| crystal | symmetry | functional | estimated band gap E_g [eV] |
|---|---|---|---|
| KGaTe2 | P3m1 | ML-DFT-HSE06 | 0.3 |
| NaLiTiOF4 | #6 | ML-DFT-HSE06 | 5.5 |
| LiCdOCl | #156 | ML-DFT-HSE06 | 3.2 |
| MnFeIn2O6 | Pnma | ML-DFT-HSE06 | 2.7 |
| Tl3Rb2KBr6 | #12 | ML-DFT-HSE06 | 4.1 |
| Sr4Sn2Zn4B14O31 | P1 | ML-DFT-HSE06 | 4.5 |
| Ba2YCo2F11 | #145 | ML-DFT-HSE06 | 5.1 |
| UGaPo3Ru | #8 | ML-DFT-HSE06 | 0.1 |